Estimated by a model fitted to DFT

Within surrogate HSE06, interstitial O in the first coordination shell of an interstitial Mn atom in bixbyite In2O3 (remark: shallow levels aren't counted) is found to have a transition level above valence band (+1/0) of 2.42 eV.
C on N's site next to Mg on B's site in c-BN was studied in ML-estimated HSE06, where its binding energy associated with C_N(0) + Mg_B(0) → C_N–Mg_B(0) equals 1.14 eV.
Within surrogate r2SCAN, As(i) in the -1 charge state in rhombohedral YOF is found to have a migration barrier of 1.16 eV.
Within ML-predicted HSE06, the C_Ge-Te_Ge complex in germanium (remark: shallow levels aren't counted) is found to have a ε(+2/+1) referenced to the valence band edge of 0.37 eV.
Ni at a site normally held by Hf directly beside the H interstitial in ferroelectric orthorhombic HfO2 was studied in ML-predicted HSE06 (remark: shallow levels aren't counted), where its thermodynamic +2/+1 level above the valence band equals 0.42 eV.
The In_C-Mn_i pair in diamond was studied in estimated HSE06 (remark: shallow levels aren't counted), where its +1/0 level relative to the VBM equals 3.07 eV.
Within surrogate HSE06, a nearest-neighbor pair of silicon in place of one hafnium atom and carbon at a hafnium site in HfSiO4 [I41/amd] (remark: shallow levels aren't counted) is found to have a -2/-3 level relative to the VBM of 5.45 eV.
Substitutional N on the Te sublattice diffusing with a Te vacancy, q = +2 in CdTe [F-43m] (zinc-blende) was studied in surrogate r2SCAN, where its migration barrier equals 1.39 eV.
The first-neighbour pair formed by a single P atom replacing O and Sn occupying one Si site in orthorhombic Si2N2O was studied in surrogate HSE06, where its pair binding energy (P_O(+2) + Sn_Si(0) + h⁺ → P_O–Sn_Si(+3)) equals 1.88 eV.
Within ML-HSE06, Ge on Ga's site next to Y on Ga's site in β-Ga2O3 is found to have a binding energy of the +1 complex of 0.05 eV.
Within ML-HSE06, substitutional La on the In site in the first coordination shell of K occupying one Zn site in InGaZnO4 [P2/m] (an ordered alloy) (remark: shallow levels aren't counted) is found to have a thermodynamic +1/0 level above the valence band of 0.63 eV.
Within estimated HSE06, the nearest-neighbour pair of the Se-on-O substitution and Se substituting for O in Hf0.5Zr0.5O2 in hafnia's polar orthorhombic form, with Hf and Zr in alternate (001) planes is found to have a binding energy at E_F = the conduction band's bottom of 0.64 eV.